An isolated Mg impurity in A15 wolfram was studied in ML-r2SCAN meta-GGA, where its heat of solution from its element equals 1.41 eV.

Within ML-r2SCAN meta-GGA, CaAu2Ge [No. 63] is found to have a plasma frequency of 4.42 eV.

Al4Ni17Sn5RuPt20 [No. 87] was studied in ML-GGA-PBEsol, where its shear modulus equals 79 GPa.

Ge2ON2(110) (Cmc2_1) on top of GST124(0001) (R-3m) was studied in ML-r2SCAN+rVV10 with HSE06 band edges, where its valence offset (film less substrate) equals -2.08 eV.

Ag5Sn2Ir5Pd12 [No. 46] was studied in ML-r2SCAN meta-GGA, where its plasma frequency equals 3.24 eV.

Within ML-r2SCAN meta-GGA, Be in the Cu matrix (T = 800 K) is found to have a free energy of segregation to grain boundaries of -0.40 eV.

Within ML-HSE06 hybrid DFT, MgSb2Se4 [No. 62] is found to have a static dielectric constant of 35.3.

Within ML-r2SCAN meta-GGA, a TiPt8 contact on 6H-SiC(0001) is found to have an interface energy of 0.03 J/m².

Within ML-r2SCAN+rVV10, C3H8NaO6P [No. 14] is found to have a mean electron effective mass of 6.8 m_e.

amorphous Si0.63La0.16Al0.13B0.08O1.815 was studied in ML-r2SCAN+rVV10 (remark: a learned potential made the glass), where its Young's modulus equals 66 GPa.

InPdO3 [No. 2] was studied in ML-r2SCAN+U, where its mean electron effective mass equals 1.90 m_e.

SrIr2O5 [No. 6] was studied in ML-HSE06 hybrid DFT, where its estimated band gap equals 0.04 eV.

Within ML-r2SCAN meta-GGA, amorphous Si39Mg38Ta23 oxide (remark: a learned potential made the glass) is found to have an estimated gap with tail states of 4.03 eV.

Within ML-r2SCAN+rVV10, Tl(0001) on Si-ended V3Si(111) (A15 structure) (remark: this method failed a lab check) is found to have a work of separation of 1.71 J/m².

Within ML-r2SCAN meta-GGA, ZrMn8Ag8Sn7 [No. 164] is found to have a shear modulus of 26.9 GPa.

Within ML-HSE06 hybrid DFT, the (100) surface of PdSrF6 [Fm-3m] (from the bulk band edges) is found to have an ionization energy of 10.37 eV.